# Learned estimates of DFT results for real and hypothetical materials

Within ML-r2SCAN and HSE06, Ra2PtPuO6 (space group Fm-3m) is found to have a static relative permittivity of 20.
Within ML-r²SCAN, cubic ScPtSb (space group F$\bar{4}$3m) (temperature: 300) is found to have a κ$_L$ (avg., isotopically pure, 300 K, r2SCAN-BTE) of 13 W m-1 K-1.
Within ML-r2SCAN+rVV10, amorphous Si-Zr-O-N (cation ratio Si:Zr = 82:18, N/(N+O) = 0.64) (remark: a learned potential made the glass) is found to have a Young's modulus (Y) of 172 GPa.
Within ML-r2SCAN+rVV10, monoclinic Ca$_4$InSnP$_2$ (space group Cm) is found to have a Drude plasma frequency of 2.2 eV.